# ML estimates for real and hypothetical materials

Calculations on P31c Si3N4(10-10) on Fm-3m NaCl(110) with ML-r2SCAN+rVV10 with HSE06 band edges yield a hole barrier from Si3N4 into NaCl of 1.6 eV. With ML-r2SCAN, we obtain for a (211)-oriented tetragonal silicon(IV) chloride surface (space group I-42m) a specific surface energy of 0.0 J m-2. Calculations on tetragonal Ca2ZnSi2O7 (space group P-421m) with ML-r2SCAN+rVV10 yield a shear modulus of 41 GPa. With ML-r2SCAN+rVV10, we obtain for a-YLaBOx (Y:La:B = 56:25:19) (remark: a learned potential made the glass) a modulus of elasticity of 94 GPa. Calculations on rhombohedral RbNaGa2Cl8 (rubidium sodium gallium chloride) (space group R-3) with ML-r2SCAN+rVV10 yield an effective mass of a hole (m*_h) of 10 m_0. With ML-r2SCAN, we obtain for a-Sr0.5Te0.27La0.23O1.38 (remark: a learned potential made the glass) an energy of formation (E_form) of -2.6 eV atom⁻¹. With ML-r2SCAN+rVV10, we obtain for a-Hf0.51La0.49O1.75 (remark: a learned potential made the glass) a formation energy relative to the pure elements of -3.8 eV atom⁻¹. Calculations on I4/mcm Ta5Ge3(101) on P4/ncc Sr3SiO5(101) with ML-r2SCAN+rVV10 (remark: this method failed a lab check) yield an ideal work of separation of 1.9 J m-2. With ML-HSE06+D3, we obtain for Y3AlS6 (space group Cmc21) an electronic part of the relative permittivity (ε_el) of 5.5. Calculations on tetragonal Sb2AsSe (space group P4/mmm) with ML-r2SCAN+rVV10 yield a shear modulus of 22 GPa. Calculations on (NH4)3Fe(SbO3F)2F2 (space group P21/m) with ML-r2SCAN+U+rVV10 yield an effective mass of a hole (m*_h) of 6 m_0. With ML-r2SCAN, we obtain for tetragonal ErLuMn2B8 (erbium lutetium manganese boride) (space group I4/mmm) a bulk elastic modulus of 190 GPa.